Estimated by a model fitted to DFT

formula	theory	remark	interfacial work of separation [J/m^2]
PtSi(101) (Pnma) grown on RbAu(110) (Pm-3m)	ML-predicted r2SCAN+rVV10	this method failed a lab check: work of separation	1.27
SrPd2(100) (Fd-3m) grown on SrTiO3(100) (Pm-3m)	ML-predicted r2SCAN+rVV10	this method failed a lab check: work of separation	1.77
Tm(0001) (P63/mmc) grown on V2B3(111) (Cmcm)	ML-predicted r2SCAN+rVV10	-	3.89
Sc(0001) on a MgCO3(10−14) substrate	ML-predicted r2SCAN+rVV10	this method failed a lab check: a work of adhesion's change between two substrates	0.98
Ti8C5(01-12) (R-3m) grown on TaMoN(001) (P4/nmm)	ML-predicted r2SCAN+rVV10	-	4.29
Si3N4(10-10) (P63/m) grown on Zr3GeO8(101) (I-42m)	ML-predicted r2SCAN+rVV10	-	2.55
Bi(01-15) (R-3m) grown on TiTc(100) (Pm-3m)	ML-predicted r2SCAN+rVV10	-	2.48
P63/mmc Co(10-10) on R-3m Bi2Se3(0001)	ML-predicted r2SCAN+rVV10	this method failed a lab check: work of separation	1.45
AlB2(10-11) (P6/mmm) grown on RbSmSe2(10-14) (R-3m)	ML-predicted r2SCAN+rVV10	this method failed a lab check: work of separation	0.74
K3OI(110) (Pm-3m) grown on K2O(110) (Fm-3m)	ML-predicted r2SCAN+rVV10	-	0.4
P21/m Ir4Si5(001) on P-6m2 ZrTe(10-10)	ML-predicted r2SCAN+rVV10	-	0.94
NbO(100) (Pm-3m) grown on PmPo(100) (Fm-3m)	ML-predicted r2SCAN+rVV10	-	1.91